Task: estimate the ML-r2SCAN+rVV10 result for amorphous Si0.22Sb0.16S0.62 (remark: a learned potential made the glass).
Answer: density 2.65 g/cm³

Q: What does ML-r2SCAN+rVV10 give for NaRb2Ag3Bi2 (R-3m)?
A: The hole mass is 0.57 m_e.

Q: What does ML-r2SCAN+rVV10 give for lithium (110) bonded to Si-ended lanthanum oxyorthosilicate (010) (X1 oxyorthosilicate type) (remark: this method failed a lab check)?
A: The work of separation is 0.96 J/m².

Q: What does an ML model of the study of a defect (r2SCAN, against HSE06's band edges) give for F on Te's site in Ba4Ga4Te19 (I-43m) (remark: further charges may be stable)?
A: The defect's formation energy in mid-gap, under the growth that favours it is 1.39 eV.

Task: estimate the ML-DFT (r2SCAN) result for a LaIr5/AlGaAs2 (001) Schottky junction.
Answer: interface energy -0.48 J/m²

Task: estimate the ML-r2SCAN+rVV10 with HSE06 band edges result for a film of monoclinic Ni5Ge3 (100) on tetragonal copper aluminum disulfide (101) (remark: this method failed a lab check).
Answer: electron barrier 1.88 eV

Q: What does ML-DFT (r2SCAN) give for CaZn2Si2 (I4/mmm)?
A: The bulk modulus is 77 GPa.

Q: What does ML-DFT (r2SCAN) give for the Ta host with W solute at T = 750 K?
A: The free energy of segregation to grain boundaries is -0.12 eV.

Task: estimate the ML-r2SCAN+rVV10 result for a (110)-oriented RbBaHBrCl3 surface (P4mm).
Answer: ionization energy 6.91 eV

Task: estimate the ML-DFT (PBEsol) result for Hf7Sc3Tc2Pt (P4/mmm).
Answer: estimated band gap 0.00 eV

Q: What does ML-r2SCAN+rVV10 with HSE06 band edges give for a film of hexagonal beryllium (0001) on orthorhombic gold(III) oxide (110) (remark: this method failed a lab check)?
A: The electron barrier is 1.21 eV.

Q: What does ML-r2SCAN and r2SCAN+rVV10 give for Fr2RbTiAl2Po6 (C2/c)?
A: The electronic permittivity is 6.04.

Q: What does ML-DFT (r2SCAN) give for Th2Ru2Ag (Cmmm)?
A: The estimated band gap is 0.00 eV.

Q: What does ML-r2SCAN with HSE06 band edges give for interstitial O in Cd6SnO8 (Fm-3m) (remark: further charges may be stable)?
A: The transition level above valence band (0/-1) is 1.86 eV.

Q: What does ML-HSE06 with spin–orbit coupling give for AlGaSb (Al fraction 0.8125)/In0.625Ga0.375As0.625Sb0.375 on InP(001) (remark: this method failed a lab check)?
A: The hole barrier from the first layer into the second is 0.02 eV.

Q: What does ML-HSE06 with spin–orbit coupling give for Sn/InAs on GaSb(001) (remark: this method failed a lab check)?
A: The electron barrier from the first layer into the second is -0.57 eV.

Q: What does ML-r2SCAN+rVV10 with HSE06 band edges give for TiAl(101) on Zr-ended CaZrO3(010) (orthorhombic perovskite structure)?
A: The electron barrier is 1.56 eV.

Task: estimate the ML-r2SCAN+rVV10 result for amorphous Zr85Si12Ba3 oxide (remark: a learned potential made the glass).
Answer: density 5.13 g/cm³

Q: What does ML-DFT (r2SCAN) give for La2Cu2PO2Te (P4mm)?
A: The shear modulus is 39.0 GPa.

Q: What does ML-DFT (r2SCAN) give for HfTi6Ge6 (Cm)?
A: The mean linear thermal expansion at 300 K is 9.8 ppm/K.

Q: What does ML-DFT (r2SCAN) give for CaW4Ge6 (I-42m)?
A: The estimated band gap is 0.00 eV.

Q: What does ML-hybrid DFT (HSE06) give for ZrSIrO6 (Cm)?
A: The estimated band gap is 2.16 eV.

Task: estimate the ML-r2SCANh result for BAs3O6 (Cmc21).
Answer: electronic permittivity 3.30

Q: What does ML-r2SCAN+U give for KCrCl3·2H2O (P-1)?
A: The mean electron mass is 6.9 m_e.

Task: estimate the ML-DFT (r2SCAN) result for Y3Tl3N2 (P-3m1).
Answer: estimated band gap 0.00 eV

Task: estimate the ML-r2SCAN+U result for La2GaP3O9 (P42/mmc).
Answer: mean electron mass 1.63 m_e

Q: What does ML-hybrid DFT (HSE06) give for Cu2VO5 (P-1)?
A: The electronic permittivity is 8.2.

Task: estimate the ML-RPBE result for a (010)-oriented Y2ScPt2 surface (P2/c).
Answer: adsorption energy of OH by RPBE -2.23 eV

Q: What does ML-DFT (r2SCAN) give for Mn in dilute solid solution in titanium (P63/mmc)?
A: The heat of solution from its element is 0.12 eV.

Task: estimate the ML-r2SCAN+rVV10 result for CaZn2BiSb (P3m1).
Answer: estimated band gap 0.00 eV

Task: estimate the ML-DFT (r2SCAN) result for a (001)-oriented Rh5Pt4Au surface (P4/nmm).
Answer: work function 5.18 eV

Q: What does ML-r2SCAN+rVV10 give for the (10-12) surface of Ba3ZnTa2O9 (P-3m1)?
A: The ionization energy is 5.79 eV.